Crystal & Symmetry & Theory & Elastic stiffness C12 [GPa] \\
\hline
W$_{3}$TiB$_{4}$ & I4$_{1}$/amd & ML-DFT (r2SCAN) & 197 \\
RhMn$_{2}$N & R3m & ML-DFT (r2SCAN) & 93 \\
Y2ZrGe2 & Immm & ML-DFT (r2SCAN) & 55 \\
Pt$_{2}$AlSc$_{2}$Ba$_{2}$ & Cmcm & ML-DFT (r2SCAN) & 27 \\
HgCsAsSe$_{3}$ & P2$_{1}$/c & ML-r²SCAN+rVV10 & 12 \\
FrCdCl3 & Pnma & ML-r²SCAN+rVV10 & 20 \\
RuNi$_{3}$ & C2/m & ML-DFT (r2SCAN) & 183 \\
InZnCo$_{4}$Sr$_{2}$ & R$\bar{3}$m & ML-DFT (r2SCAN) & 48 \\
BaAuTi2In4 & R-3m & ML-DFT (r2SCAN) & 48 \\
InTa$_{4}$C$_{2}$P & P$\bar{6}$m2 & ML-DFT (r2SCAN) & 108 \\
Cr$_{3}$Nb$_{2}$Ac$_{3}$Cl$_{6}$O$_{12}$ & P$\bar{1}$ & ML-DFT (r2SCAN) & 51 \\
ordered Sr$_{1.5}$Ba$_{0.5}$Pt & Cmmm & ML-DFT (r2SCAN) & 18 \\
Co$_{2}$PtMo & P4/mmm & ML-DFT (r2SCAN) & 175 \\
YO & I$\bar{4}$3m & ML-r²SCAN+rVV10 & 59 \\
AlIn$_{5}$Zr$_{6}$ & Immm & ML-DFT (r2SCAN) & 74 \\
Ga$_{4}$Sr$_{2}$Ge$_{6}$Se$_{9}$S$_{3}$ & P2$_{1}$ & ML-r²SCAN+rVV10 & 24 \\
Bi$_{2}$AgCsO$_{4}$ & C2/m & ML-r²SCAN+rVV10 & 24 \\
Pd$_{12}$Cu$_{3}$Ga$_{2}$Al$_{2}$Ba & Pmm2 & ML-DFT (r2SCAN) & 106 \\
AgV4S8 & R-3m & ML-DFT (r2SCAN) & 41 \\
GaAl4N5 & Imm2 & ML-r²SCAN+rVV10 & 105 \\
Ca2MgRh4Zn3 & P-4m2 & ML-DFT (r2SCAN) & 75 \\
SnGeP2Ir2 & I4mm & ML-DFT (r2SCAN) & 108 \\
CuNa$_{7}$Cl$_{8}$ & P31c & ML-r²SCAN+rVV10 & 19 \\
W2CrB2 & P4/mbm & ML-DFT (r2SCAN) & 186 \\